Estimates, from a fitted model

# ML-estimated lattice constant a [Å]
tetragonal GaAl$_{2}$ (I4/mcm): 5.871
cubic BiLiBa$_{3}$ (Pm$\bar{3}$m): 6.134
Ba2CaSO6 (I4/m): 7.18
cubic LaCo$_{4}$P$_{8.25}$Sb$_{0.75}$Ge$_{3}$ (Im$\bar{3}$): 7.99
rhombohedral CuBiF$_{2}$Se$_{6}$ (R$\bar{3}$): 9.15
hexagonal Pb$_{0.9}$Bi$_{0.1}$ (P6$_{3}$/mmc): 7.68
cubic Fe$_{0.95}$SiRh$_{0.05}$ (P2$_{1}$3): 4.910
Sr2GdPO6 (Fm-3m): 7.73
hexagonal Al$_{2}$Gd$_{3}$C$_{6}$ (P6$_{3}$/m): 5.847
Ge9RuNi10 (Pm-3m): 5.098
Sr3CaZr4O12 (Im-3): 6.199
La2Fe14B (P42/mnm): 8.42
SmCuSn0.9Al0.1 (P63mc): 4.683
cubic IrNd (Pm$\bar{3}$m): 3.675
Ba3BiSb2O9 (P63/mmc): 5.977
cubic CeP$_{12}$Pd$_{4}$ (Im$\bar{3}$): 8.91
cubic Ni$_{3}$Mg$_{2}$K$_{2}$F$_{12}$ (P2$_{1}$3): 6.98
tetragonal Ca$_{0.46}$Eu$_{0.54}$Fe$_{2}$As$_{2}$ (I4/mmm): 3.958
pyrochlore Ir$_{2}$La$_{2}$O$_{7}$: 10.45
hexagonal AuAlHf (P6$_{3}$/mmc): 4.432
rhombohedral P$_{0.25}$As$_{0.75}$ (R$\bar{3}$m): 4.516
tetragonal sodium bromite (P4$_{2}$/ncm): 5.454
SmPbGa (P-62m): 6.163
hexagonal CeSiPd (P6$_{3}$/mmc): 4.397
cubic Au$_{0.4}$Cu$_{0.6}$ (Fm$\bar{3}$m): 3.733
NiS1.83Se0.17 (Pa-3): 6.85
cubic Zn$_{3}$Sr$_{3}$Te$_{2}$O$_{12}$ (I4$_{1}$32): 9.02
cubic LuBe$_{13}$ (Fm$\bar{3}$c): 9.40
AlP0.6As0.4O4 (I-4): 5.276
tetragonal Y$_{11}$Ge$_{4}$Co$_{6}$ (I4/mmm): 6.39
tetragonal BiOCl$_{0.2}$Br$_{0.8}$ (P4/nmm): 3.927
cubic KCl$_{0.55}$F$_{0.45}$ (Fm$\bar{3}$m): 5.707